Estimates for ideal, clean interfaces

According to ML-estimated r2SCAN+rVV10, P4/mmm NbIr(110) on Pm-3m Ba3SnO(100) has a work of separation of 2.3 J/m². At the ML-estimated r2SCAN+rVV10 level, Pmmn TaNi3(010) on P42/mnm RuO2(101) shows a work of separation of 4.1 J/m². According to ML-estimated r2SCAN+rVV10, I4/mmm Bi2O2Se(103) on F-43m BeSe(110) has a work of separation of 0.6 J/m². At the ML-estimated r2SCAN+rVV10 level, a film of cubic CuAu3(100) on hexagonal NbN(10-10) shows a work of separation of 2.2 J/m².